# Estimates from a network trained on simulations for possibly hypothetical materials (not calculations)

Calculations on a (111)-oriented ScSb3Se6 surface (No. 2) with ML-r2SCAN yield an E_vac − E_VBM of 5.40 eV.